Q: What does ML-DFT (r2SCAN) give for the (0001) surface of V4CuNi (R-3m)?
A: The surface energy is 2.4 J/m2.

Q: What does ML-DFT (r2SCAN) give for Ba in Ta at 650 K?
A: The free energy of segregation to grain boundaries is -1.7 eV.